Properties predicted by machine learning.

Crystal  Space group  Theory  Result
TiTl2Ag2Te3S  Cmcm, no. 63  ML-r2SCAN, quasi-harmonic to first order  average linear CTE at 300 K (r2SCAN) 23.5 ×10⁻⁶ K⁻¹
Ba2LiGaGe3  P-3c1  ML-r2SCAN+rVV10, quasi-harmonic to first order  average linear CTE at 300 K (r2SCAN) 16.8 ×10⁻⁶ K⁻¹
LiTm4N5  I4/m  ML-r2SCAN, quasi-harmonic to first order  average linear CTE at 300 K (r2SCAN) 10.6 ×10⁻⁶ K⁻¹
Ga2FeN3  P3m1, no. 156  ML-DFT (r2SCAN)  αV/3 at 300 K 3.7 ×10⁻⁶ K⁻¹
Co3Al2S2  R-3m, no. 166  ML-DFT (r2SCAN)  αV/3 at 300 K 11.7 ×10⁻⁶ K⁻¹
YHfZn4In2  P-1, no. 2  ML-r2SCAN, quasi-harmonic to first order  average linear CTE at 300 K (r2SCAN) 15.5 ×10⁻⁶ K⁻¹
Ba3Hf2O7  I4/mmm, no. 139  ML-r2SCAN, quasi-harmonic to first order  average linear CTE at 300 K (r2SCAN) 8.3 ×10⁻⁶ K⁻¹
CrW2TeO12  P1, no. 1  ML-DFT (r2SCAN)  αV/3 at 300 K 10.3 ×10⁻⁶ K⁻¹
Zr3Ti2Cu6Si4  I4/mmm  ML-r2SCAN, quasi-harmonic to first order  average linear CTE at 300 K (r2SCAN) 9.5 ×10⁻⁶ K⁻¹
Al2GeO5  Pnnm, no. 58  ML-r2SCAN, quasi-harmonic to first order  average linear CTE at 300 K (r2SCAN) 5.8 ×10⁻⁶ K⁻¹
Ac4P3N  C2, no. 5  ML-r2SCAN, quasi-harmonic to first order  average linear CTE at 300 K (r2SCAN) 9.5 ×10⁻⁶ K⁻¹
MgIn3SiC3N  P21/c, no. 14  ML-DFT (r2SCAN)  αV/3 at 300 K 6.3 ×10⁻⁶ K⁻¹
ZnCo7Ni7W  P4/mmm, no. 123  ML-r2SCAN, quasi-harmonic to first order  average linear CTE at 300 K (r2SCAN) 11.4 ×10⁻⁶ K⁻¹
Ti5GeSi2  Cmcm, no. 63  ML-DFT (r2SCAN)  αV/3 at 300 K 8.2 ×10⁻⁶ K⁻¹
MnV3Ga2O9  P312, no. 149  ML-DFT (r2SCAN)  αV/3 at 300 K 6.7 ×10⁻⁶ K⁻¹
CoGe3  P4/m, no. 83  ML-r2SCAN+rVV10  αV/3 at 300 K 12.8 ×10⁻⁶ K⁻¹
NNiP  P-6m2  ML-DFT (r2SCAN)  αV/3 at 300 K 6.7 ×10⁻⁶ K⁻¹
Ag3MnF7  P4/mnc, no. 128  ML-DFT (r2SCAN)  αV/3 at 300 K 17.9 ×10⁻⁶ K⁻¹
Ba2GaO3  Pc, no. 7  ML-DFT (r2SCAN)  αV/3 at 300 K 12.9 ×10⁻⁶ K⁻¹
TiTa3Se8  P6/mmm  ML-r2SCAN, quasi-harmonic to first order  average linear CTE at 300 K (r2SCAN) 13.3 ×10⁻⁶ K⁻¹
Zr11Sb18  I-42d  ML-r2SCAN+rVV10, quasi-harmonic to first order  average linear CTE at 300 K (r2SCAN) 10.5 ×10⁻⁶ K⁻¹
C16H24B2P2  P-1, no. 2  ML-r2SCAN+rVV10, quasi-harmonic to first order  average linear CTE at 300 K (r2SCAN) 26.8 ×10⁻⁶ K⁻¹
zinc-blende TlP  -  ML-DFT (r2SCAN)  αV/3 at 300 K 5.7 ×10⁻⁶ K⁻¹
Na2HgGeS4  P21/m, no. 11  ML-DFT (r2SCAN)  αV/3 at 300 K 25.9 ×10⁻⁶ K⁻¹